Source of all values: a machine-learned model estimating the named method's output, not calculations or measurements. Some random noise has been added.

Going by ML-estimated HSE06, the total vacancy-dopant binding energy for a vacant site bordered by two Te and two Se in substitutional positions in diamond cubic Si (Fd-3m) (remark: all defects neutral) should be 10.90 eV.
Checked the ML-estimated HSE06 pairing energy (neutral pair from neutral constituents, isolated defects minus complex) for a complex of a substitutional gallium dopant and interstitial gold in Si and got 0.85 eV.
Our ML-estimated HSE06 estimate of the overall binding energy for a vacant site bordered by one In and two As in substitutional positions in Si (remark: all defects neutral) is 5.0 eV.
ML-estimated HSE06 binding energy (positive if they attract) (between neutral defects) for an Al$_\text{Si}$-Y$_\text{Si}$ pair in zinc-blende Si$_{0.5}$Ge$_{0.5}$ (F$\bar{4}$3m, #216, ordered alloy phase): about 0.9 eV.
Note that the ML-estimated HSE06 stepwise interstitial binding energy for the W interstitial added to a vacancy whose nearest neighbours include two P in diamond-cubic Ge (remark: all defects neutral) is 4.1 eV.
Property: binding energy for neutral defects (positive if bound); system: a Ta–Mn defect pair (Ta_Si–Mn_i) in diamond cubic silicon (Fd-3m, cubic); ML-estimated HSE06 value: 1.61 eV.
With the ML-estimated HSE06 functional, the binding energy of the added interstitial for a vacancy with one As on neighbouring lattice sites in Ge (germanium) after capturing an extra Pd atom between lattice sites (remark: all defects neutral) works out to 2.72 eV.
ML-estimated HSE06 | Ta on Ge's site next to interstitial Zn in zinc-blende SiGe (F-43m, an ordered alloy) | association energy for neutral pair from neutral constituents (energy cost of separating the pair) | 1.27 eV
ML-estimated HSE06 | a Re_Si-Ba_Si pair in Si | E_b for neutral defects (> 0 is attractive) | 2.2 eV
